# Approximate values from a learned model for known or invented materials

ML-r2SCAN with HSE06 band edges gives the ZrC/ZnS(001) interface (remark: this method failed a lab check) an electron barrier of 0.8 eV.